Neural-network predictions for known or invented materials

Q: What does ML-r2SCAN and r2SCAN+rVV10 give for Ba3Te2Se (P3m1, No. 156)?
A: The electronic polarizability is 34 Å³ per formula unit.

Q: What does ML-DFT-HSE06 give for LaSiN2H (Pca2_1, No. 29)?
A: The electronic polarizability is 9 Å³ per formula unit.

Task: estimate the ML-DFT-r2SCAN result for Pr(HF)(LuF4)2F (P2_1/m, No. 11).
Answer: electronic polarizability 13 Å³ per formula unit

Task: estimate the ML-DFT-r2SCAN result for NiNd2Si2O8 (C2/c).
Answer: electronic polarizability 18 Å³ per formula unit

Q: What does ML-DFT-r2SCAN give for Ca2TeO3 (P2_1/c, No. 14)?
A: The electronic polarizability is 13 Å³ per formula unit.

Q: What does ML-DFT-HSE06 give for LaAlS3 (C2/c, No. 15)?
A: The electronic polarizability is 18 Å³ per formula unit.

Q: What does ML-DFT-HSE06 give for NH4Cd2F5 (P2_1/m, No. 11)?
A: The electronic polarizability is 10 Å³ per formula unit.

Task: estimate the ML-DFT-HSE06 result for double perovskite Na2LiAlH6.
Answer: electronic polarizability 10 Å³ per formula unit

Task: estimate the ML-DFT-HSE06 result for TiMoSe3F (P3m1, No. 156).
Answer: electronic polarizability 22 Å³ per formula unit

Q: What does ML-DFT-HSE06 give for AgB2F12 (P-1)?
A: The electronic polarizability is 15 Å³ per formula unit.

Task: estimate the ML-DFT-HSE06 result for Na2VNbO6 (R3).
Answer: electronic polarizability 14 Å³ per formula unit

Task: estimate the ML-DFT-HSE06 result for AlHO (P4/nmm, No. 129).
Answer: electronic polarizability 2.8 Å³ per formula unit

Q: What does ML-DFT-r2SCAN give for Sr4B2ON4 (Cmce, No. 64)?
A: The electronic polarizability is 21 Å³ per formula unit.

Q: What does ML-DFT-r2SCAN give for cesium cadmium nitrite (R3, No. 146)?
A: The electronic polarizability is 14 Å³ per formula unit.

Q: What does ML-DFT-r2SCAN give for In7AlO12 (C2/c, No. 15)?
A: The electronic polarizability is 30 Å³ per formula unit.

Task: estimate the ML-DFT-HSE06 result for RbYSi(CN2)4 (I-4, No. 82).
Answer: electronic polarizability 23 Å³ per formula unit

Task: estimate the ML-DFT-r2SCAN result for Zn3MgSe4 (Pnma).
Answer: electronic polarizability 28 Å³ per formula unit

Task: estimate the ML-DFT-r2SCAN result for Ba4CaSn5O15 (P4/mmm, No. 123).
Answer: electronic polarizability 42 Å³ per formula unit

Task: estimate the ML-DFT-HSE06 result for Li2TaSbO6 (P4mm, No. 99).
Answer: electronic polarizability 13 Å³ per formula unit

Task: estimate the ML-DFT-r2SCAN result for NiGeO3 (Pnma).
Answer: electronic polarizability 5.9 Å³ per formula unit

Task: estimate the ML-DFT-HSE06 result for potassium calcium fluoride (Pm-3m, No. 221).
Answer: electronic polarizability 5.0 Å³ per formula unit

Task: estimate the ML-r2SCAN+U and PBEsol+U result for LaYPt6O12 (C2/c, No. 15).
Answer: electronic polarizability 45 Å³ per formula unit

Q: What does ML-DFT-HSE06 give for K2ThS3 (C2/m, No. 12)?
A: The electronic polarizability is 21 Å³ per formula unit.

Task: estimate the ML-DFT-HSE06 result for Ba4PdO6 (R-3c, No. 167).
Answer: electronic polarizability 25 Å³ per formula unit

Q: What does ML-r2SCAN and r2SCAN+rVV10 give for In2SnSe4 (Fddd, No. 70)?
A: The electronic polarizability is 36 Å³ per formula unit.

Task: estimate the ML-DFT-HSE06 result for Sn3B8PbC4S24 (P-1, No. 2).
Answer: electronic polarizability 74 Å³ per formula unit

Task: estimate the ML-DFT-HSE06 result for NO2 (P21/m).
Answer: electronic polarizability 3.8 Å³ per formula unit

Q: What does ML-DFT-r2SCAN give for CaAgScF6 (P4_2nm, No. 102)?
A: The electronic polarizability is 10 Å³ per formula unit.

Task: estimate the ML-DFT-HSE06 result for CaZn2F6 (P-3).
Answer: electronic polarizability 8 Å³ per formula unit

Task: estimate the ML-PBEsol+U result for KBa3TaO6 (R-3c, No. 167).
Answer: electronic polarizability 23 Å³ per formula unit

Q: What does ML-DFT-HSE06 give for barium nickel niobate (P-3m1, No. 164)?
A: The electronic polarizability is 26 Å³ per formula unit.

Task: estimate the ML-DFT-r2SCAN result for SnPO3Cl3 (P-1).
Answer: electronic polarizability 16 Å³ per formula unit